Machine-learning estimates, not calculations

monoclinic HfO2 (space group P21/c), Br on the O sublattice directly beside Al substituting for Hf / surrogate HSE06 / pair binding energy for a Fermi level at the conduction band's bottom 1.1 eV